* NpV$_2$BPtAu(31-2) surface [C2]: ML-DFT (r2SCAN) r²SCAN adsorption energy of CO -2.31 eV
* Mn$_3$Ni$_3$AsP$_2$(10-11) surface [P-62m]: ML-RPBE E$_{ads}$ of OH (RPBE) -0.51 eV
* Ni (111) on rock salt-structured LiCl (001): ML-r2SCAN+rVV10 with HSE06 band edges n-type barrier height 3.82 eV
* Sr$_2$NiB$_{10}$ [Pbam], neutral boron vacancy, B-rich limit: ML-DFT (r2SCAN) E$_{form}$ 3.22 eV
* CsCuS6 [P-1]: ML-r2SCAN+rVV10 effective mass of holes 2.13 m₀
* Sr0.5Pb0.5HfO3/LaGa0.5In0.5O3 on SrTiO3(001): an ML model of a dielectric-dependent hybrid + spin-orbit coupling (remark: this method failed a lab check) valence band step from LaGa$_{0.5}$In$_{0.5}$O$_3$ to Sr$_{0.5}$Pb$_{0.5}$HfO$_3$ 0.91 eV
* Ti$_7$Al$_7$VCo$_{17}$ [P3]: ML-DFT (r2SCAN) bulk modulus 182 GPa
* Mn$_4$Se$_4$SN [R3]: ML-DFT (r2SCAN) plasma frequency 1.41 eV